Calculated results with some random noise added

| crystal | symmetry | system | theory | 3D migration barrier [eV] |
|---|---|---|---|---|
| yttrium sesquioxide (Y₂O₃) | Ia3̄, No. 206 | Sb diffusing interstitially, bixbyite, 1- charge state | approximate r2SCAN meta-GGA | 1.8 |